Predictions of a model fitted to DFT for possibly hypothetical materials

compound & functional & remark & density [g/cm³] \\
\hline
Zr0.44Hf0.43Y0.13Ox glass & ML-r2SCAN+rVV10 & a learned potential made the glass & 7.20 \\